Approximate values from a learned model for known or invented materials (not first-principles results):

ML-r2SCAN+rVV10 run on tantalum(110)/tantalum(V) nitride (001) interface (remark: this method failed a lab check) finished: work of separation = 3.7 J/m²
ML-r2SCAN+rVV10 run on Fm-3m BaO(100) on Fm-3m Cu(110), fit 3 (remark: this method failed a lab check) finished: work of separation = 1.2 J/m²
ML-r2SCAN+rVV10 run on NdCd(110)/cobalt disilicide (111) interface (remark: this method failed a lab check) finished: work of separation = 2.8 J/m²
ML-r2SCAN+rVV10 run on neodymium oxyselenide (01-11)/titanium digermanide (111) interface (remark: this method failed a lab check) finished: work of separation = 0.7 J/m²
ML-r2SCAN+rVV10 run on P-31m CdAs2O6(10-10) on 4H SiC(11-20) (remark: this method failed a lab check) finished: work of separation = 2.9 J/m²
ML-r2SCAN+rVV10 run on AlInN2(010) [wurtzite (10-10)]/diplatinum silicide (112) interface (remark: this method failed a lab check) finished: work of separation = 2.4 J/m²
ML-r2SCAN+rVV10 run on technetium(0001)/aluminum nitride (0001)B interface, coincidence cell 2 (remark: this method failed a lab check) finished: work of separation = 3.5 J/m²
ML-r2SCAN+rVV10 run on iron diselenide (101)/Ga2AsP(100) [zincblende (110)] interface (remark: this method failed a lab check) finished: work of separation = 0.8 J/m²
ML-r2SCAN+rVV10 run on I-42d AgGaS2(101) on R-3c Al2O3(01-12) (remark: this method failed a lab check) finished: work of separation = 0.8 J/m²
ML-r2SCAN+rVV10 run on MgAg(110)/silver oxide (110) interface (remark: this method failed a lab check) finished: work of separation = 2.8 J/m²
ML-r2SCAN+rVV10 run on hexagonal carbon(0001)/hexagonal molybdenum disulfide (0001) interface (remark: this method failed a lab check) finished: work of separation = 0.3 J/m²
ML-r2SCAN+rVV10 run on Fdd2 Sr3P4(010) on I4/mmm In(001) (remark: this method failed a lab check) finished: work of separation = 0.8 J/m²
ML-r2SCAN+rVV10 run on scandium(III) telluride (001)/tetrapalladium sulfide (100) interface (remark: this method failed a lab check) finished: work of separation = 2.0 J/m²
ML-r2SCAN+rVV10 run on calcium hydride iodide (001)/titanium nitride (100) interface (remark: this method failed a lab check) finished: work of separation = 0.4 J/m²
ML-r2SCAN+rVV10 run on nickel subsulfide (10-11)/trigonal silica(01-11) interface (remark: this method failed a lab check) finished: work of separation = 0.8 J/m²
ML-r2SCAN+rVV10 run on KInTe2(110)/gadolinium aluminate (100) interface (remark: this method failed a lab check) finished: work of separation = 0.5 J/m²
ML-r2SCAN+rVV10 run on P21/c NdSe2(100) on Pm-3m FeRh(100) (remark: this method failed a lab check) finished: work of separation = 2.1 J/m²
ML-r2SCAN+rVV10 run on magnesium cyanamide (11-20)/Nb3Te(100) interface (remark: this method failed a lab check) finished: work of separation = 1.5 J/m²
ML-r2SCAN+rVV10 run on Fm-3m TiN(100) on P63/mmc NiAs(10-10) (remark: this method failed a lab check) finished: work of separation = 1.1 J/m²
ML-r2SCAN+rVV10 run on tantalum phosphide (001)/zinc rhodium oxide (100) interface (remark: this method failed a lab check) finished: work of separation = 5.6 J/m²
ML-r2SCAN+rVV10 run on YbHg(111)/GST124(0001) interface (remark: this method failed a lab check) finished: work of separation = 1.4 J/m²
ML-r2SCAN+rVV10 run on hafnium nitride (100)/rubidium hexachlorostannate (100) interface (remark: this method failed a lab check) finished: work of separation = 0.6 J/m²
ML-r2SCAN+rVV10 run on LaMg(110)/magnesium antimonate (001) interface, coincidence cell 3 (remark: this method failed a lab check) finished: work of separation = 5.3 J/m²
ML-r2SCAN+rVV10 run on gallium arsenide (100)/tantalum oxynitride (111) interface (remark: this method failed a lab check) finished: work of separation = 1.0 J/m²
ML-r2SCAN+rVV10 run on indium(101)/ruthenium(0001) interface (remark: this method failed a lab check) finished: work of separation = 3.0 J/m²
ML-r2SCAN+rVV10 run on rubidium oxide (111)/lithium zinc nitride (110) interface (remark: this method failed a lab check) finished: work of separation = 0.6 J/m²
ML-r2SCAN+rVV10 run on ruthenium aluminide (111)/diplatinum silicide (101) interface (remark: this method failed a lab check) finished: work of separation = 3.9 J/m²
ML-r2SCAN+rVV10 run on I4/m XeIF7(001) on I4/mmm Ba2HfS4(001) (remark: this method failed a lab check) finished: work of separation = 0.5 J/m²
ML-r2SCAN+rVV10 run on cadmium telluride (110)/MgAl2C2(0001) interface (remark: this method failed a lab check) finished: work of separation = 0.5 J/m²
ML-r2SCAN+rVV10 run on Pnma SrHfO3(010) on P-421c Pd4S(110) (remark: this method failed a lab check) finished: work of separation = 1.9 J/m²
ML-r2SCAN+rVV10 run on platinum diarsenide (110)/SrMg2N2(0001) interface (remark: this method failed a lab check) finished: work of separation = 1.1 J/m²
ML-r2SCAN+rVV10 run on HfRu(110)/LaPb3(100) interface (remark: this method failed a lab check) finished: work of separation = 2.6 J/m²